{"formula": "CsBr2", "sg": "F-43m", "xc": "ML-r2SCAN+rVV10", "effective mass of electrons [m₀]": 3}
{"formula": "tetragonal W5Si3(100) on cubic Bi12GeO20(100), lattice match 2", "xc": "ML-r2SCAN+rVV10 with HSE06 band edges", "remark": "this method failed a lab check", "n-SBH [eV]": 0.8}
{"formula": "Mg3CdSe4", "sg": "I-42m", "case": "Li on Mg's site", "xc": "an ML model of the study of a defect (r2SCAN+rVV10, against HSE06's band edges, with one trapped carrier's self-interaction removed)", "remark": "further charges may be stable", "E_f(defect) at EF = (EV + EC)/2 for the most favorable chemical potentials [eV]": 0.3}
{"formula": "Ni(111) on LaPO4(001) (monazite structure)", "xc": "ML-r2SCAN+rVV10 with HSE06 band edges", "n-SBH [eV]": 3.3}
{"formula": "ZrTaSb", "sg": "I4/mmm", "xc": "ML-PBEsol + spin-orbit coupling", "intrinsic resistivity at 300 K [uOhm cm]": 36}
{"formula": "AgBeInS3", "sg": "Cc", "xc": "ML-r2SCAN+rVV10", "incompressibility [GPa]": 73}
{"formula": "C12H14N2S6", "sg": "P-1", "case": "(001) surface, from the bulk band edges", "xc": "ML-r2SCAN+rVV10", "valence band maximum below the vacuum level [eV]": 5.0}
{"formula": "(332) W4CoSi surface", "sg": "P4/mcc", "xc": "ML-DFT-r2SCAN", "NH3 adsorption energy (r2SCAN) [eV]": -1.4}
{"formula": "ZrV3O4", "sg": "Pm-3m", "case": "neutral zirconium vacancy, Zr-rich", "xc": "ML-DFT-r2SCAN", "E_form [eV]": 1.3}
{"formula": "Ag2TaNbO6", "sg": "C2/m", "xc": "ML-DFT-HSE06", "ion-clamped dielectric constant": 5.3}
{"formula": "Rb2MoF7", "sg": "Pmn21", "xc": "ML-r2SCAN+U and HSE06", "static dielectric constant ε0": 6.2}
{"formula": "Pt2Cu2AgZn4Al", "sg": "R-3m", "xc": "ML-r2SCAN+rVV10", "incompressibility [GPa]": 155}
{"formula": "Ba2CuAs3", "sg": "Fmmm", "case": "(011) surface", "xc": "ML-DFT-r2SCAN", "work function [eV]": 3.2}
{"formula": "(112) SrCo2Sb2 surface", "sg": "I4/mmm", "xc": "ML-DFT-r2SCAN", "work function [eV]": 3.9}
{"formula": "Cs2AgVTeS3", "sg": "Cc", "xc": "ML-r2SCAN+rVV10", "effective mass of electrons [m₀]": 4}
{"formula": "NdRhSi2", "sg": "Cmcm", "xc": "ML-DFT-r2SCAN", "ħω_p [eV]": 4.9}
{"formula": "NaSbSe2", "sg": "C2/c", "xc": "ML-DFT-r2SCAN", "static dielectric constant ε0": 30}
{"formula": "amorphous Si18Ge20Te51Se11", "xc": "ML-DFT-r2SCAN", "remark": "a learned potential made the glass", "static dielectric constant ε0": 14}
{"formula": "(213) Zr3Ge2As surface", "sg": "I-4m2", "xc": "ML-r2SCAN+rVV10", "surface energy γ [J m⁻²]": 1.6}
{"formula": "Mn2Cu4Ge5Os4", "sg": "P6mm", "xc": "ML-DFT-r2SCAN", "estimated band gap Eg [eV]": 0.0}
{"formula": "NaInSiO4", "sg": "Pnma", "xc": "ML-DFT-HSE06", "estimated band gap Eg [eV]": 4.8}
{"formula": "Tl2LaCeSe4", "sg": "P2/m", "case": "(111) surface", "xc": "ML-r2SCAN+rVV10", "valence band maximum below the vacuum level [eV]": 3.9}
{"formula": "Ru(0001) on YPO4(100) (zircon structure)", "xc": "ML-r2SCAN+rVV10 with HSE06 band edges", "n-SBH [eV]": 3.7}
{"formula": "Al5As3S3", "sg": "Pmm2", "case": "aluminum-site tin", "xc": "ML-r2SCAN with HSE06 band edges", "remark": "further charges may be stable", "trap level Et − Ev (+/0) [eV]": 1.7}
{"formula": "amorphous Si81La10Al9 oxynitride with 22% N", "xc": "ML-DFT-HSE06", "remark": "a learned potential made the glass", "estimated bandgap energy with band tails included [eV]": 4.7}
{"formula": "Pt3Pb on top of Si(001)", "xc": "ML-DFT-r2SCAN", "interface energy E_int [J m⁻²]": -2.2}
{"formula": "Hf6Zr3AlHS3O17", "sg": "P21/c", "case": "S and Zr on each other's sites, charge: 0", "xc": "ML-DFT-r2SCAN", "E_f (close antisite pair) [eV]": 7.2}
{"formula": "CuSi3", "sg": "Imma", "case": "one silicon and one copper atom with their lattice sites swapped, charge: 0", "xc": "ML-DFT-r2SCAN", "E_f (close antisite pair) [eV]": 1.3}
{"formula": "Ba2ZnCoO4", "sg": "Pmma", "case": "at 300 K", "xc": "ML-DFT-r2SCAN", "isotopically pure κph [W/(m·K)]": 2.9}
{"formula": "Cs2Yb2PbSe6", "sg": "C2/m", "xc": "ML-DFT-HSE06", "estimated band gap Eg [eV]": 1.1}
{"formula": "amorphous Si52Al40Y8 oxynitride with 32% N", "xc": "ML-DFT-r2SCAN", "remark": "a learned potential made the glass", "energy of formation [eV atom⁻¹]": -2.4}
{"formula": "Ba2Pd3Sb4", "sg": "I4/mmm", "xc": "ML-r2SCAN, quasi-harmonic to first order", "αV/3 at 300 K (r2SCAN) [10⁻⁶/K]": 16}